Approximate values from a learned model for possibly hypothetical materials.

crystalline Al$_{3}$Tc–ZrO$_{2}$ interface by ML-r²SCAN (remark: a learned potential made the glass; this method failed a lab check) => effective metal work function 3.7 eV
Bi$_{3}$Tl–Al$_{2}$O$_{3}$ interface by ML-r²SCAN (remark: a learned potential made the glass; this method failed a lab check) => effective metal work function 4.1 eV